{"formula": "interface of Si0.78125Ge0.15625Sn0.0625 with Ge0.40625Si0.59375 (substrate: Ge0.9Sn0.1(001))", "xc": "ML-HSE06 with spin–orbit coupling", "remark": "this method failed a lab check", "valence-band edge of Si0.78125Ge0.15625Sn0.0625 above that of Si0.59375Ge0.40625 [eV]": -0.1}